Compound  Symmetry  Method  Valence-band density-of-states effective mass [m_0]
Mg3CdHgS5  Pmm2  ML-r2SCAN  2.33
N10H16B2Cl6Sb2  Cmc21  ML-r²SCAN+rVV10  5.4
C13H17BCl2N2  Cc  ML-r²SCAN+rVV10  10.4
TlK4Cl5  P-1  ML-r²SCAN+rVV10  5.6
InC5BiH5Al3  P-1  ML-r²SCAN+rVV10  2.57
GeB4O7  Cmcm  ML-r²SCAN+U  3.09
Sc2MnZnO6  P3m1  ML-r²SCAN+U  5.6
SnSrOS  Pbcm  ML-r²SCAN+rVV10  2.40
CrK4O4  P-1  ML-r²SCAN+U  10.5
AgTe14AsW3O54  P2/m  ML-r2SCAN  6.3
C12H7KO3  P-1  ML-r²SCAN+rVV10  8.8
Cs2Rb2Ac10O17  C2/c  ML-r2SCAN  4.9
CoSrSO6  C2  ML-r²SCAN+U  8.1
AuBiSe2  Ama2  ML-r2SCAN  1.48
MnZnY2O6  C2/m  ML-r²SCAN+U  2.56
TaInRa2O6  Fm-3m  ML-r2SCAN  9.1
Ca2SiO4(SeO3)  P2221  ML-r2SCAN  9.8
C3H5ClO3  P21/c  ML-r²SCAN+rVV10  10.3
C6H2IF3  Pc  ML-r²SCAN+rVV10  7.0
C24H32I8O6Mo2  P-1  ML-r²SCAN+rVV10  7.6
Na4IO5  P63/mcm  ML-r2SCAN  11.6
AgCsS6  P-1  ML-r²SCAN+rVV10  2.76
Ga2YBO6  C2/c  ML-r2SCAN  5.5
HoLi6NaHF9  Cmc21  ML-r2SCAN  10.8
Zr24Tb2O51  Pmm2  ML-r2SCAN  3.68
TlH2AsO4  P21/m  ML-r2SCAN  5.1
Ba2Ge  Fm-3m  ML-r2SCAN  3.03
EuTl3In2S6  P-1  ML-r²SCAN+rVV10  1.87
NbBiO4  P2/c  ML-r2SCAN  1.36
TiIn2F11  Ibam  ML-r2SCAN  9.2
C24H28LiN8Ga4Sm  I-4  ML-r²SCAN+rVV10  10.6
MgBP2S10  Cm  ML-r²SCAN+rVV10  4.0